These calculated values have been blurred a little, so none is exact

crystal	system	theory	donor level (0/+) above Ev [eV]
4H-carborundum	Si-on-C antisite next to a Si-on-C antisite	approximate HSE06	1.13